crystal; space group; theory; energy of formation [eV/atom]
Mg9Al3CoIr48Rh3; P31m; ML-r2SCAN meta-GGA; -0.24
Zn2InN; Pmm2; ML-r2SCAN meta-GGA; 0.00
Rb3Sb2Br9; P-3m1; ML-HSE06 hybrid DFT; -1.19
TiSnSbPbW2O11; I-4; ML-r2SCAN+U; -2.09
Sc9Ga3Sn2C2; P2_1/m; ML-r2SCAN meta-GGA; -0.72
BaY3Ga13Pt5; C2/m; ML-DFT (PBEsol); -0.76
Hf3Y8Mo; P3m1; ML-r2SCAN meta-GGA; 0.10
ZnIn2Se2S2; P-42m; ML-r2SCAN+rVV10; -0.76
Co4NiGe; C2/m; ML-r2SCAN meta-GGA; 0.00
K3GdNp3Br3Cl15; R3; ML-r2SCAN+rVV10; -2.25
Pr3BiIr2; Immm; ML-r2SCAN meta-GGA; -0.80
Ba3MgMn3Ge4O18; P1; ML-r2SCAN meta-GGA; -2.31
MoSi2O7; Pnnm; ML-r2SCAN+rVV10; -2.61
Ti3Al7Cu17C3; Fm-3m; ML-r2SCAN meta-GGA; -0.23
RbGeBr2F; P2_1/m; ML-r2SCAN+rVV10; -1.67
Ca2PrSi4; Immm; ML-r2SCAN meta-GGA; -0.63
TaNb2MoCo2; Fmm2; ML-r2SCAN meta-GGA; -0.08
ZrY2; Fd-3m; ML-r2SCAN meta-GGA; 0.10
C8H8Cl2CuN4O8; C2/c; ML-r2SCAN+rVV10; -0.31
Sr18Zn3Au16; P-1; ML-r2SCAN meta-GGA; -0.69
LiCeCu2AgBiSe8; P4mm; ML-r2SCAN+U; -0.66
NaCaNbHfO6; Fdd2; ML-r2SCAN meta-GGA; -3.18
Ba2CuScO3Te; P4/nmm; ML-HSE06+D3; -2.60
Si4B30As4P; I4/mmm; ML-r2SCAN+rVV10; -0.11
Ca2SnSe4; Cmmm; ML-r2SCAN+rVV10; -1.47
Ca2ZrPd9; P4/mmm; ML-r2SCAN meta-GGA; -0.64
Co4Ni3Zr; Pmma; ML-r2SCAN meta-GGA; -0.13
GdYAl; Pnma; ML-r2SCAN meta-GGA; -0.32
Zr5Fe16Re24C5; Pmma; ML-r2SCAN meta-GGA; -0.12
NiZrSnO6; P42nm; ML-r2SCAN+U+rVV10; -2.04
ordered Cs0.4Rb0.6H; C2/m; ML-r2SCAN+rVV10; -0.28
Cu16MgFe7Sn8Se32; I-42m; ML-rev-vdW-DF2; -0.26